Machine-learning estimates, not calculations

estimated r²SCAN+rVV10 run on Fm-3m La(111) on Fm-3m ZrN(100) finished: separation work = 2.2 J/m^2
estimated r²SCAN+rVV10 run on film of cubic TaC(100) on zinc-blende AgI(110) (remark: this method failed a lab check: work of separation) finished: separation work = 0.7 J/m^2
estimated r²SCAN+rVV10 run on film of orthorhombic Nb5B6(010) on tetragonal ZrS(001) finished: separation work = 2.5 J/m^2
estimated r²SCAN+rVV10 run on film of tetragonal TaP(101) on rutile-type IrO2(100) finished: separation work = 3.7 J/m^2
estimated r²SCAN+rVV10 run on Os(0001) on an YVO4(100) substrate (remark: this method failed a lab check: a work of adhesion's change between two substrates) finished: ideal work of separation (W_sep) = 1.1 J/m^2
estimated r²SCAN+rVV10 run on Co(0001) on a MoN(10−11) substrate (remark: this method has passed no lab check, and failed one on pairs that react) finished: ideal work of separation (W_sep) = 3.4 J/m^2
estimated r²SCAN+rVV10 run on P63/mmc Ti3Al(20-21) on Fm-3m PbF2(110) (remark: this method failed a lab check: work of separation) finished: separation work = 1.8 J/m^2
estimated r²SCAN+rVV10 run on Fd-3m ZnAl2S4(110) on F-43m AlAs(110) finished: separation work = 0.7 J/m^2
estimated r²SCAN+rVV10 run on film of cubic TaC(100) on cubic LaMg(100) finished: separation work = 2 J/m^2
estimated r²SCAN+rVV10 run on film of cubic HoTl(110) on cubic LuPd(110) finished: separation work = 2.1 J/m^2
estimated r²SCAN+rVV10 run on film of orthorhombic SrSi6N8(010) on rhombohedral CaMgC2O6(10-14) finished: separation work = 1.6 J/m^2
estimated r²SCAN+rVV10 run on film of orthorhombic Sc2Te3(001) on pyrite-type PtAs2(110) finished: separation work = 1.1 J/m^2